# Values estimated by a neural network for materials that may not exist (not simulated directly)

ML-r²SCAN run on Sr3Ag3In (space group C2/m) finished: resistivity times mean free path = 26 ×10⁻¹⁶ Ω m²
ML-r2SCAN and HSE06 run on TiGeO4 (space group F-43m) finished: highest polar longitudinal frequency = 1016 cm-1
ML-r2SCAN+rVV10 shifted to the HSE06 gap run on K2LuTe3 (space group P-1) finished: direct absorption at 589 nm = 1 per μm
ML-r²SCAN run on Ga3Hg4BO8 (space group Pnnm) finished: vibrational free energy (298 K) = 23 meV/atom